Formula & Space group & System & Method & Result \\
\hline
Ba$_{4}$Ga$_{3}$BTe$_{10}$ & P-3m1, trigonal & at 300 K & ML-r2SCAN+rVV10 & lattice contribution to thermal conductivity in the isotopically pure limit 0.50 W/m-K \\
GaF$_{3}$ & P6$_{3}$22, hexagonal & temperature: 300 & ML-DFT (r2SCAN) & isotopically pure average lattice thermal conductivity at room temperature (r2SCAN, BTE) 11.3 W/m-K \\
RbLi2AsO3F2 & R-3c & T = 300 K & ML-DFT (r2SCAN) & lattice contribution to thermal conductivity in the isotopically pure limit 1.48 W/m-K \\
Ca$_{4}$AsNTe & R3m, rhombohedral & temperature: 300 & ML-DFT (r2SCAN) & isotopically pure average lattice thermal conductivity at room temperature (r2SCAN, BTE) 1.94 W/m-K \\
KAuO2 & C2/m & temperature: 300 & ML-DFT (r2SCAN) & isotopically pure average lattice thermal conductivity at room temperature (r2SCAN, BTE) 9.6 W/m-K \\
Sr3CdO4 & R-3 & at 300 K & ML-r2SCAN+U & lattice contribution to thermal conductivity in the isotopically pure limit 4.3 W/m-K \\
Cs$_{2}$AgPdO$_{4}$ & Amm2, orthorhombic & at 300 K & ML-DFT (r2SCAN) & lattice contribution to thermal conductivity in the isotopically pure limit 2.07 W/m-K \\
CuCdAlS$_{3}$ & C222$_{1}$, orthorhombic & temperature: 300 & ML-r2SCAN+rVV10 & isotopically pure average lattice thermal conductivity at room temperature (r2SCAN, BTE) 4.7 W/m-K \\
NaZn$_{2}$GaTe$_{4}$ & I-4, tetragonal & temperature: 300 & ML-DFT (r2SCAN) & isotopically pure average lattice thermal conductivity at room temperature (r2SCAN, BTE) 2.28 W/m-K \\
KNdSO & Ima2, orthorhombic & at 300 K & ML-r2SCAN+rVV10 & lattice contribution to thermal conductivity in the isotopically pure limit 3.20 W/m-K \\
MgGeS$_{2}$ & Pmc2$_{1}$, orthorhombic & at 300 K & ML-DFT (r2SCAN) & lattice contribution to thermal conductivity in the isotopically pure limit 6.0 W/m-K \\
Ba$_{2}$CaMgSc$_{2}$F$_{14}$ & C2/c, monoclinic & at 300 K & ML-DFT (r2SCAN) & lattice contribution to thermal conductivity in the isotopically pure limit 1.43 W/m-K \\
Ca$_{3}$GaAs$_{3}$ & Cmce, orthorhombic & at 300 K & ML-DFT (r2SCAN) & lattice contribution to thermal conductivity in the isotopically pure limit 1.94 W/m-K \\
Mg$_{3}$W$_{2}$Zr$_{3}$N$_{10}$ & P6$_{3}$/mmc, hexagonal & - & ML-DFT (r2SCAN) & isotopically pure average lattice thermal conductivity at room temperature (r2SCAN, BTE) 15.2 W/m-K \\
Ba$_{2}$LaCu$_{5}$S$_{6}$ & C2/m, monoclinic & at 300 K & ML-DFT (r2SCAN) & lattice contribution to thermal conductivity in the isotopically pure limit 1.16 W/m-K \\
ordered BeTe$_{0.5}$S$_{0.5}$ & I-42d, tetragonal & - & ML-r2SCAN+rVV10 & isotopically pure average lattice thermal conductivity at room temperature (r2SCAN, BTE) 43 W/m-K \\